According to ML-r2SCAN meta-GGA, melt-quenched amorphous B₀.₄₅Sr₀.₂₄Al₀.₂Si₀.₁₁O₀.₆₉N₀.₅ (remark: a learned potential made the glass) has a static dielectric constant of 8.4.
At the ML-r2SCAN meta-GGA level, melt-quenched amorphous Ge₂₅Si₅₆Se₁₉ (at.%) (remark: a learned potential made the glass) shows a static dielectric constant of 14.7.
According to ML-r2SCAN meta-GGA, melt-quenched amorphous Si₀.₇₄Al₀.₁₆Zr₀.₁O₀.₅₄N₀.₉₂ (remark: a learned potential made the glass) has a static dielectric constant of 9.1.
According to ML-r2SCAN meta-GGA, melt-quenched amorphous (SiO₂)₀.₈(ZnO)₀.₁₂(TiO₂)₀.₀₈ (remark: a learned potential made the glass) has a static dielectric constant of 4.88.
According to ML-r2SCAN meta-GGA, melt-quenched amorphous Al₀.₇₂La₀.₁₃Hf₀.₁Si₀.₀₅O₀.₄₈N₀.₇₃ (remark: a learned potential made the glass) has a static dielectric constant of 13.7.
At the ML-r2SCAN meta-GGA level, melt-quenched amorphous (TeO₂)₀.₈₃₇(La₂O₃)₀.₁₂₈(Al₂O₃)₀.₀₃₅ (remark: a learned potential made the glass) shows a static dielectric constant of 18.4.
According to ML-r2SCAN meta-GGA, amorphous As37Ge9S49Pb5 (remark: a learned potential made the glass) has a static dielectric constant of 10.8.
According to ML-r2SCAN meta-GGA, melt-quenched amorphous (Nb₂O₅)₀.₅₄(Ta₂O₅)₀.₃₃(La₂O₃)₀.₁₃ (remark: a learned potential made the glass) has a static dielectric constant of 21.5.
At the ML-r2SCAN meta-GGA level, amorphous Si54Ti17P16B13 oxide (remark: a learned potential made the glass) shows a static dielectric constant of 5.14.
According to ML-r2SCAN meta-GGA, melt-quenched amorphous (ZrO₂)₀.₅₆(HfO₂)₀.₂₉₇(Ta₂O₅)₀.₁₄₃ (remark: a learned potential made the glass) has a static dielectric constant of 21.4.
At the ML-r2SCAN meta-GGA level, amorphous Hf87Mg13 oxide (remark: a learned potential made the glass) shows a static dielectric constant of 18.6.
At the ML-r2SCAN meta-GGA level, melt-quenched amorphous Zr₀.₆₂Si₀.₃₈O₁.₂₆N₀.₄₉ (remark: a learned potential made the glass) shows a static dielectric constant of 17.4.
According to ML-r2SCAN meta-GGA, amorphous Te66Ge34 oxide (remark: a learned potential made the glass) has a static dielectric constant of 15.5.
At the ML-r2SCAN meta-GGA level, melt-quenched amorphous Si₀.₈₉Sr₀.₁₁O₀.₄N₀.₉₉ (remark: a learned potential made the glass) shows a static dielectric constant of 8.5.
According to ML-r2SCAN meta-GGA, amorphous Si39Ta22Zr20Mg19 oxide (remark: a learned potential made the glass) has a static dielectric constant of 10.6.
At the ML-r2SCAN meta-GGA level, amorphous Sn52Nb29Si10In9 oxide (remark: a learned potential made the glass) shows a static dielectric constant of 15.1.